# Predictions of a model fitted to DFT for possibly hypothetical materials

Formula & Symmetry & System & Theory & Result \\
\hline
KLiU$_{2}$S$_{5}$(111) surface & I4/mcm & from the bulk band edges & ML-r²SCAN & ionization energy 4.57 eV \\
K$_{2}$PdO$_{2}$ & Immm & - & ML-r²SCANh & static dielectric constant 8.0 \\
HfZrWC$_{3}$ & P3m1 & - & ML-r²SCAN & formation energy -0.71 eV per atom \\
Mn2TeCl2 & I4/mmm & - & ML-r²SCAN+rVV10 & bulk modulus 35.1 GPa \\